Estimates, from a fitted model

Columns: ML-estimated bulk modulus [GPa]; ML-estimated shear modulus [GPa]
Y0.8Gd0.2B5.7 is 166 85
KHfNiF7 is 54 31.4
ZnCr2Ge2O8 is 183 84
GaBrSe is 20.5 11.7
LaCo4P12 is 150 114
Ba3As2Se6 is 29.4 15.1
La4.2CoPt0.8 is 38.4 14.7
TlO3 is 78 26.1
RbNi0.08Mn0.92F3 is 68 33.3
Na0.3K0.7Cl is 20.1 10.7
Nd2O is 67 34.5
In2Sn is 41.6 8.7
Sr3Ti0.96V0.04FeO6.76 is 134 69
SrTi3Bi2O10 is 115 69
Al0.93B1.92O0.08 is 173 115
Ti2AlC0.3N0.7 (P63/mmc) is 164 121
Rb3Sr6VPdS12 is 34.7 17.5
C2Ge0.7Si0.3Ti3 is 178 133
TmTeIO3 is 46.7 20.6
Zn3O6Re is 129 42.7
Ta3CrSe6 is 86 48.9
LaTi2 is 59 19.8
Zn2.99Y0.01Sb2 is 51 18.7
Ce7Sn10N8 is 78 38.6
B2Rh is 260 119
Al2Mo5Si is 223 120
Zn1.92Ti0.34Ga0.7O4 is 163 58
Ni3.04Sn0.0528Al0.8272Ta0.08 is 183 82
Zr3GaCN is 179 112
Sr3O4 is 89 43.1
Dy2Tl2V2S5O22 is 50 30.3
Sb5HC6S is 22.5 13.4